Formula & Space group & Method & Result \\
\hline
Al$_{3}$Li$_{14}$Sb$_{2}$Se$_{4}$Te$_{5}$ & #2 & ML-DFT-r2SCAN & electron effective mass m* 0.74 m₀ \\
Ga$_{2}$GeMnSr (10$\bar{1}$) surface & #14 & ML-DFT-r2SCAN & energy of oxygen adsorption with the regularized-restored SCAN (r²SCAN) functional -1.18 eV \\